These calculated values have been blurred a little, so none is exact

Formula & Space group & System & Functional & Remark & Result \\
\hline
β-Ga$_{2}$O$_{3}$ & C2/m & interstitial Pt diffusion, q=0 & approximate DFT (r2SCAN) & - & migration barrier along [0 1 0] 0.82 eV \\
bixbyite Y$_{2}$O$_{3}$ & Ia$\bar{3}$ & interstitial Hf diffusion, q=+4 & approximate DFT (r2SCAN) & r2SCAN's barrier changed by -0.49 eV from the smaller supercell to the larger, so it may not be converged in the cell's size; In r2SCAN a form with the displaced host atom further from the guest, or the host further rearranged, lies up to 0.4 eV below the lowest compact form & E$_{m}$ (3D) 1.77 eV \\
GeO2 & P42/mnm & Al migration by the vacancy mechanism, rutile, on Ge's site, paired with a vacancy of Ge, charge -5 & approximate DFT (r2SCAN) & The guest and the vacancy have formal charges of one sign, so they may repel, and be kept together only by the definition & migration barrier along [1 $\bar{1}$ 0] 2.81 eV \\
Al2O3 & C2/m & Be migration by the vacancy mechanism, θ-phase, on Al's site, paired with a vacancy of Al, charge -4 & approximate hybrid DFT (HSE06) & The guest and the vacancy have formal charges of one sign, so they may repel, and be kept together only by the definition & migration barrier along [0 1 0] 2.08 eV \\